Output of a DFT surrogate (not first-principles results)

bcc Mo, single aluminum impurity atom
functional: ML-r2SCAN
ΔH_sol (elemental solute reference): -0.65 eV